Surrogate-model predictions

| compound | theory | remark | W_sep [J/m2] |
|---|---|---|---|
| Mo₃B₂ (201)/NbAs (001) | ML-predicted r2SCAN+rVV10 | - | 4.6 |
| I-42m Ag2ZnSnS4(110) on R-3m CuCrO2(1-102) | ML-predicted r2SCAN+rVV10 | - | 0.87 |
| Fm-3m RbI(110) on R-3m Cs2O(0001) | ML-predicted r2SCAN+rVV10 | - | 0.18 |
| Pm-3m FeCo(110) on P4/nmm PrOBr(001) | ML-predicted r2SCAN+rVV10 | this method failed a lab check: work of separation | 0.53 |
| Fd-3m PrMg2(111) on Fm-3m Au(100) | ML-predicted r2SCAN+rVV10 | - | 2.95 |
| NbPd₃ (001)/TiAl (101) | ML-predicted r2SCAN+rVV10 | - | 4.31 |
| Cmcm HfGe2(001) on Fm-3m Ag(100) | ML-predicted r2SCAN+rVV10 | - | 1.93 |
| Ti₃SiC₂ (0001)/Pt₂Si (100) | ML-predicted r2SCAN+rVV10 | - | 4.69 |
| FePt (100)/YCuS₂ (100) | ML-predicted r2SCAN+rVV10 | this method failed a lab check: work of separation | 1.38 |
| I4/mcm Ta2Ni(110) on P4/mmm FePt(001) | ML-predicted r2SCAN+rVV10 | - | 5.87 |
| Pd₃Te₂ (021)/AuSn (0001) | ML-predicted r2SCAN+rVV10 | - | 1.83 |
| MgF₂ (100)/AuBr (001) | ML-predicted r2SCAN+rVV10 | - | 0.14 |
| Bi₂Ir₂O₇ (110)/PtCoO₂ (0001) | ML-predicted r2SCAN+rVV10 | - | 3.9 |
| P4/mmm PdHg(110) on I4/mcm Zr2Ni(211) | ML-predicted r2SCAN+rVV10 | - | 3.01 |
| Pt₆Si₅ (001)/body-centered cubic W (110) | ML-predicted r2SCAN+rVV10 | - | 4.65 |
| WC (101̄1)/Ir₃Si₄ (100) | ML-predicted r2SCAN+rVV10 | - | 4.03 |
| Cd (0001)/Nd₂O₂S (0001) | ML-predicted r2SCAN+rVV10 | this method failed a lab check: work of separation | 0.63 |
| YAg (100)/Ta₃Al₂C (100) | ML-predicted r2SCAN+rVV10 | - | 3.59 |
| PrHg (110)/NbTe₄ (100) | ML-predicted r2SCAN+rVV10 | - | 1.46 |
| R-3m Bi(0001) on Pna21 BeSiN2(100) | ML-predicted r2SCAN+rVV10 | this method failed a lab check: work of separation | 0.7 |
| GaAs (110)/AgI (110) | ML-predicted r2SCAN+rVV10 | - | 0.39 |
| Im-3m Cs(111) on Fm-3m Pt(110) | ML-predicted r2SCAN+rVV10 | - | 1.74 |
| ZrSi₂ (001)/TiRu (110) | ML-predicted r2SCAN+rVV10 | - | 3.9 |
| FePt (101)/FeSn (0001) | ML-predicted r2SCAN+rVV10 | - | 4.39 |
| SiC₂N₄ (110)/GaS (0001) | ML-predicted r2SCAN+rVV10 | - | 0.05 |
| Fd-3m HfW2(110) on Pm-3m TmAu(100) | ML-predicted r2SCAN+rVV10 | - | 3.91 |
| F-43m ZnTe(111)A on P21/c Ba2Bi2O5(10-1) | ML-predicted r2SCAN+rVV10 | - | 0.65 |
| F-43m CdS(100) on Fm-3m PbSe(100) | ML-predicted r2SCAN+rVV10 | - | 0.65 |
| LaMg₂ (100)/FePt (001) | ML-predicted r2SCAN+rVV10 | - | 3.44 |
| Ir (110)/GaPO₄ (101̄2) | ML-predicted r2SCAN+rVV10 | this method failed a lab check: work of separation | 1.89 |
| HoAs (100)/ZnSe (100) | ML-predicted r2SCAN+rVV10 | this method failed a lab check: work of separation | 1.03 |
| P4/mbm Ta3B2(100) on Pnma Pt2Ge3(100) | ML-predicted r2SCAN+rVV10 | - | 5.74 |